Estimates for ideal, clean interfaces

compound	theory	remark	result
Pm$\bar{3}$m LaPd$_{3}$(100) with an Im$\bar{3}$m W(110) overlayer	ML-predicted r2SCAN+rVV10	-	work of interfacial separation 4.3 J m-2
C2/m Ga$_{2}$O$_{3}$(100) with a Pm$\bar{3}$m ThRh$_{3}$(110) overlayer	ML-predicted r2SCAN+rVV10	this method failed a lab check: work of separation	work of interfacial separation 1.6 J m-2
Be(0001)/berlinite-type AlPO$_{4}$(10$\bar{1}$2) interface	ML-predicted r2SCAN+rVV10	this method failed a lab check: a work of adhesion's change between two substrates	work of separation (WoS) 0.5 J m-2
I4/mcm Ta$_{2}$Ni(101) with an Im$\bar{3}$m Li(110) overlayer	ML-predicted r2SCAN+rVV10	-	work of interfacial separation 2.2 J m-2
I$\bar{4}$2m Cu$_{2}$ZnSiTe$_{4}$(001) with a P6$_{3}$/mmc PtSb(10$\bar{1}$1) overlayer	ML-predicted r2SCAN+rVV10	this method failed a lab check: work of separation	work of interfacial separation 1.2 J m-2
TiN(001)/MnP-type NiSi(011) interface	ML-predicted r2SCAN+rVV10	this method has passed no lab check, and failed one on pairs that react	work of separation (WoS) 1.7 J m-2
Fdd2 Au$_{2}$O$_{3}$(110) with a P6$_{3}$/m Si$_{3}$N$_{4}$(10$\bar{1}$0) overlayer	ML-predicted r2SCAN+rVV10	-	work of interfacial separation 2.8 J m-2
P-3m1 SnS2(0001) on Pm-3m TlCl(110)	ML-predicted r2SCAN+rVV10	-	work of interfacial separation 0.3 J m-2
Fm$\bar{3}$m VH$_{2}$(111) with a Fd$\bar{3}$m LiGa(111) overlayer	ML-predicted r2SCAN+rVV10	-	work of interfacial separation 1.1 J m-2
P-3m1 MgCl2(0001) on I41/amd SrCu2O2(101)	ML-predicted r2SCAN+rVV10	-	work of interfacial separation 0.3 J m-2
P21/m TaSe3(001) on F-43m SiGe(110)	ML-predicted r2SCAN+rVV10	this method failed a lab check: work of separation	work of interfacial separation 1 J m-2
Pnma IrSi(010) with a Fd$\bar{3}$m LaPt$_{2}$(111) overlayer	ML-predicted r2SCAN+rVV10	-	work of interfacial separation 3.3 J m-2
Pm$\bar{3}$m Ti$_{3}$AlC(111) with a P6/mmm ThIr$_{5}$(0001) overlayer	ML-predicted r2SCAN+rVV10	-	work of interfacial separation 6.6 J m-2
Imm2 SrSi$_{6}$N$_{8}$(100) with a R$\bar{3}$m RbLaSe$_{2}$(10$\bar{1}$4) overlayer	ML-predicted r2SCAN+rVV10	-	work of interfacial separation 1.7 J m-2
Zr(0001)/ζ-Fe2N-type Mo$_{2}$C(111) interface	ML-predicted r2SCAN+rVV10	this method has passed no lab check, and failed one on pairs that react	work of separation (WoS) 4.3 J m-2
Ccce AuSn4(010) on Fd-3m ZrMo2(111)	ML-predicted r2SCAN+rVV10	-	work of interfacial separation 3.6 J m-2
Pnma YScO$_{3}$(001) with a R3m BaTiO$_{3}$(11$\bar{2}$0) overlayer	ML-predicted r2SCAN+rVV10	-	work of interfacial separation 2.7 J m-2
Pnma ZrPtGe(100) with a P6/mmm YCu$_{5}$(10$\bar{1}$0) overlayer	ML-predicted r2SCAN+rVV10	-	work of interfacial separation 3.2 J m-2
Cd(0001)/rock salt-type KCl(110) interface	ML-predicted r2SCAN+rVV10	this method failed a lab check: a work of adhesion's change between two substrates	work of separation (WoS) 0.4 J m-2
R$\bar{3}$m BaTiF$_{6}$(01$\bar{1}$2) with a Pm$\bar{3}$m NiAl(110) overlayer	ML-predicted r2SCAN+rVV10	this method failed a lab check: work of separation	work of interfacial separation 0.6 J m-2
I$\bar{4}$2d MgSiAs$_{2}$(101) with a R32 Ni$_{3}$Se$_{2}$(01$\bar{1}$2) overlayer	ML-predicted r2SCAN+rVV10	this method failed a lab check: work of separation	work of interfacial separation 1 J m-2
I$\bar{4}$2d AgInS$_{2}$(110) with an I4/mmm Ba$_{2}$ZnN$_{2}$(101) overlayer	ML-predicted r2SCAN+rVV10	-	work of interfacial separation 0.6 J m-2
P63/mmc NiSb(10-11) on I-42d MgSiAs2(001)	ML-predicted r2SCAN+rVV10	this method failed a lab check: work of separation	work of interfacial separation 1.8 J m-2
Immm Sr$_{2}$PdO$_{3}$(001) with a Fm$\bar{3}$m Pt(100) overlayer	ML-predicted r2SCAN+rVV10	this method failed a lab check: work of separation	work of interfacial separation 1.2 J m-2